According to ML-r²SCAN, CaY2CrN4 (Cmcm) has a DOS at EF of 0.12 per eV per atom.

At the ML-r²SCAN level, Mg2HfZrO6 (P21/c, No. 14) shows a m* (hole polaron) of 5 m_0.

At the ML-r²SCAN level, Sc2RuCo (P4/mmm, No. 123) shows a real relative permittivity (n² − k²) at 633 nm of 3.

According to ML-r²SCAN, Hf3NiIr2ZnAl2 (Amm2, No. 38) has a bulk resistivity × electron mean free path of 17 ×10⁻¹⁶ Ω m².

At the ML-r2SCAN+rVV10 level, RbCs3S2 (P-4m2, No. 115) shows an effective mass of holes in the c direction of 1.8 m_0.

According to ML-r2SCAN+rVV10, P-6m2 WC(10-10) on Pm-3m SrTiO3(100), fit 2 has an interfacial dipole energy of 0.7 eV.

According to ML-r2SCAN+rVV10, C4H6CuN3 (I-42d, No. 122) has a stiffness matrix element C13 of 16 GPa.

At the ML-r²SCAN level, Cr2(CN2)S (P-6m2, No. 187) shows an absorptive part of the interband relative permittivity at 2 eV of 10.

At the ML-r²SCAN level, Gd3Cu3Ir2Zn (P-62m) (remark: probably metallic, and in good metals electrons carry most of the heat) shows a glass limit of κ_lat of 0.59 W m⁻¹ K⁻¹.

At the ML-r²SCAN level, V6GaMo4Rh5 (P63mc, No. 186) shows a plasmonic quality factor −ε1/ε2 at 633 nm of 0.1.

According to ML-r²SCAN, V2Zn5Ga11Co (Cm, No. 8) has a bulk resistivity times mean free path along the axis where the product is largest of 46 ×10⁻¹⁶ Ω m².

According to ML-HSE06, BaSnGe3O9 (P-6c2, No. 188) has an estimated lowest direct energy gap with spin–orbit effects of 5.1 eV.